Estimates from a network trained on simulations (not first-principles results)

a-Si-Sc-Sr-Mg-O-N (cation ratio Si:Sc:Sr:Mg = 64:18:15:3, N/(N+O) = 0.12) by ML-r2SCAN meta-GGA (remark: a learned potential made the glass) → energy of formation -2.9 eV atom⁻¹
a-As–Se–S (26 at.% As, 56 at.% Se and 18 at.% S) by ML-r2SCAN+D3 (remark: a learned potential made the glass) → energy of formation 0.0 eV atom⁻¹
a-Ge–Si–Sb–S (14 at.% Ge, 3 at.% Si, 35 at.% Sb and 48 at.% S) by ML-r2SCAN+D3 (remark: a learned potential made the glass) → energy of formation -0.2 eV atom⁻¹
amorphous Se93Al7 oxide by ML-r2SCAN meta-GGA (remark: a learned potential made the glass) → energy of formation -1.5 eV atom⁻¹
a-Y-Si-O-N (cation ratio Y:Si = 60:40, N/(N+O) = 0.13) by ML-r2SCAN meta-GGA (remark: a learned potential made the glass) → energy of formation -3.2 eV atom⁻¹
a-Ge–Si–Te–Se (12 at.% Ge, 5 at.% Si, 55 at.% Te and 28 at.% Se) by ML-r2SCAN+D3 (remark: a learned potential made the glass) → energy of formation 0.0 eV atom⁻¹
a-Si0.47Al0.25Sc0.22Ta0.06Ox by ML-r2SCAN meta-GGA (remark: a learned potential made the glass) → energy of formation -3.1 eV atom⁻¹
a-SiTaLaOx (Si:Ta:La = 79:15:6) by ML-r2SCAN meta-GGA (remark: a learned potential made the glass) → energy of formation -3.0 eV atom⁻¹
a-Si-La-Y-O-N (cation ratio Si:La:Y = 49:26:25, N/(N+O) = 0.06) by ML-r2SCAN meta-GGA (remark: a learned potential made the glass) → energy of formation -3.3 eV atom⁻¹
a-Si-Al-Sr-O-N (cation ratio Si:Al:Sr = 58:29:13, N/(N+O) = 0.4) by ML-r2SCAN meta-GGA (remark: a learned potential made the glass) → energy of formation -2.2 eV atom⁻¹
a-La-Si-Al-O-N (cation ratio La:Si:Al = 66:18:16, N/(N+O) = 0.2) by ML-r2SCAN meta-GGA (remark: a learned potential made the glass) → energy of formation -3.0 eV atom⁻¹
a-As–Sb–Te–Se (19 at.% As, 26 at.% Sb, 22 at.% Te and 33 at.% Se) by ML-r2SCAN+D3 (remark: a learned potential made the glass) → energy of formation 0.0 eV atom⁻¹
a-Ge–As–Sb–Te–S (14 at.% Ge, 14 at.% As, 9 at.% Sb, 30 at.% Te and 33 at.% S) by ML-r2SCAN+D3 (remark: a learned potential made the glass) → energy of formation -0.1 eV atom⁻¹
a-SiTiOx (Si:Ti = 71:29) by ML-r2SCAN meta-GGA (remark: a learned potential made the glass) → energy of formation -2.9 eV atom⁻¹
a-Ga–As–Te (16 at.% Ga, 40 at.% As and 44 at.% Te) by ML-r2SCAN+D3 (remark: a learned potential made the glass) → energy of formation 0.0 eV atom⁻¹
a-Ga–As–Sb–Te (19 at.% Ga, 18 at.% As, 12 at.% Sb and 51 at.% Te) by ML-r2SCAN+D3 (remark: a learned potential made the glass) → energy of formation -0.1 eV atom⁻¹